Estimates from a network trained on simulations for known or invented materials (not first-principles results):

formula & theory & remark & ΦBn [eV] \\
\hline
monolayer MoSSe (S side down) on Ru(10-10) & ML-r2SCAN+rVV10 with HSE06 band edges & this method failed a lab check & 0.71 \\
monolayer ZrNCl on TaS2 & ML-r2SCAN+rVV10 with HSE06 band edges & this method failed a lab check & 1.51 \\
Ga(010)/1L-α-In2Se3 (tetrahedral In down) & ML-r2SCAN+rVV10 with HSE06 band edges & this method failed a lab check & 0.32 \\
TiN(100)/1L-HfSe2 & ML-r2SCAN+rVV10 with HSE06 band edges & this method failed a lab check & 0.14 \\
Ta(110)/1L-MoSi2N4 & ML-r2SCAN+rVV10 with HSE06 band edges & this method failed a lab check & 0.61 \\
Mo(110)/1L-Sb2Te3 & ML-r2SCAN+rVV10 with HSE06 band edges & this method failed a lab check & -0.27 \\
monolayer MoS2 on Re(0001) & ML-r2SCAN+rVV10 with HSE06 band edges & this method failed a lab check & 0.60 \\
Td-MoTe2/1L-Sb2Te3 & ML-r2SCAN+rVV10 with HSE06 band edges & this method failed a lab check & 0.32 \\
HfSiS/1L-MoTe2 & ML-r2SCAN+rVV10 with HSE06 band edges & this method failed a lab check & 1.00 \\
monolayer GeSe on Fe(110) & ML-r2SCAN+rVV10 with HSE06 band edges & this method failed a lab check & 1.00 \\
1T-TaSe2/1L-MoTe2 & ML-r2SCAN+rVV10 with HSE06 band edges & this method failed a lab check & 1.08 \\
Os(10-10)/1L-SnSe2 & ML-r2SCAN+rVV10 with HSE06 band edges & this method failed a lab check & 0.39 \\
Ag(111)/1L-Sb2Te3 & ML-r2SCAN+rVV10 with HSE06 band edges & this method failed a lab check & -0.32 \\
TaN(100)/1L-MoSi2N4 & ML-r2SCAN+rVV10 with HSE06 band edges & this method failed a lab check & -0.15 \\
monolayer WS2 on NbN(100) & ML-r2SCAN+rVV10 with HSE06 band edges & this method failed a lab check & 0.24 \\
monolayer HfSe2 on 1T-TaSe2 & ML-r2SCAN+rVV10 with HSE06 band edges & this method failed a lab check & 0.32 \\
monolayer MoSe2 on Sc(0001) & ML-r2SCAN+rVV10 with HSE06 band edges & this method failed a lab check & 0.71 \\
monolayer SnS on NiSi2(111) & ML-r2SCAN+rVV10 with HSE06 band edges & this method failed a lab check & 1.02 \\
Co(0001)/1L-GeSe & ML-r2SCAN+rVV10 with HSE06 band edges & this method failed a lab check & 0.98 \\
Ta2Se/1L-BiOCl & ML-r2SCAN+rVV10 with HSE06 band edges & this method failed a lab check & -0.29 \\
monolayer MoS2 on IrO2(110) & ML-r2SCAN+rVV10 with HSE06 band edges & this method failed a lab check & 1.25 \\
Pb(110)/1L-MoSSe (Se side down) & ML-r2SCAN+rVV10 with HSE06 band edges & this method failed a lab check & 0.55 \\
Pt3Sn(111)/1L-antimonene & ML-r2SCAN+rVV10 with HSE06 band edges & this method failed a lab check & 0.82 \\
Ga(010)/1L-BiOI & ML-r2SCAN+rVV10 with HSE06 band edges & this method failed a lab check & -0.36 \\
Pd(110)/1L-MoTe2 & ML-r2SCAN+rVV10 with HSE06 band edges & this method failed a lab check & 0.85 \\
NbC(100)/1L-SnS2 & ML-r2SCAN+rVV10 with HSE06 band edges & this method failed a lab check & 0.14 \\
Zn(0001)/1L-BiOI & ML-r2SCAN+rVV10 with HSE06 band edges & this method failed a lab check & -0.33 \\
monolayer GeSe on NiSi2(110) & ML-r2SCAN+rVV10 with HSE06 band edges & this method failed a lab check & 1.09 \\
Tl(0001)/1L-MoSe2 & ML-r2SCAN+rVV10 with HSE06 band edges & this method failed a lab check & 0.36 \\
Sn(100)/1L-arsenene & ML-r2SCAN+rVV10 with HSE06 band edges & this method failed a lab check & 0.70 \\
monolayer MoSSe (Se side down) on Cu3Au(111) & ML-r2SCAN+rVV10 with HSE06 band edges & this method failed a lab check & 0.76 \\
Ru(0001)/1L-PtS2 & ML-r2SCAN+rVV10 with HSE06 band edges & this method failed a lab check & 1.26 \\